Output of a DFT surrogate for possibly hypothetical materials.

With ML-r2SCAN+D4, we obtain for the (0001) surface of ZrBr2 [P63/mmc] an ionization potential of 3.88 eV.
With ML-r2SCAN, we obtain for Ba2LaRhO5(4 1 1) surface [I4/mcm] an ionization potential of 2.82 eV.
Calculations on Na2CoVO4(1 1 0) surface [Pmn21] with ML-r2SCAN yield an ionization potential of 2.77 eV.
With ML-r2SCAN, we obtain for Y2SnS4(0001) surface [R-3m] an ionization potential of 6.52 eV.
Calculations on C16H14N2O3(0 0 1) surface [P-1] with ML-r2SCAN yield an ionization potential of 5.27 eV.
With ML-r2SCAN, we obtain for ordered K0.5Cs0.5Cl(10-14) surface [R-3m] an ionization potential of 6.15 eV.
With ML-r2SCAN, we obtain for Zn2BeN2(1 1 0) surface [I4/mmm] an ionization potential of 4.73 eV.
Calculations on Ag3AlSe3(1 4 0) surface [P21/c] with ML-r2SCAN+rVV10 yield an ionization potential of 5.66 eV.
With ML-r2SCAN+U, we obtain for RbTlCu2O2(1 1 2) surface [P-4m2] an ionization potential of 3.86 eV.
Calculations on the (01-12) surface of Ca3P4PtO15 [R32] with ML-r2SCAN yield an ionization potential of 6.73 eV.
Calculations on Sm2ZrO5(1 0 1) surface [Pnma] with ML-r2SCAN+rVV10 (remark: 4f levels left out) yield an ionization potential of 5.88 eV.
With ML-r2SCAN, we obtain for Ba3MgO4(0 2 1) surface [Pmmm] an ionization potential of 3.05 eV.
Calculations on C4H7GaO8(1 1 0) surface [Ibam] with ML-r2SCAN yield an ionization potential of 7.06 eV.
Calculations on Li3Y2PuS6(2 0 -1) surface [C2/m] with ML-r2SCAN yield an ionization potential of 4.07 eV.
Calculations on Ba2SrSc2O6(1 0 5) surface [I4/mmm] with ML-r2SCAN yield an ionization potential of 3.93 eV.
With ML-r2SCAN+rVV10, we obtain for LiHg2GaS4(1 0 2) surface [I-42m] an ionization potential of 6.17 eV.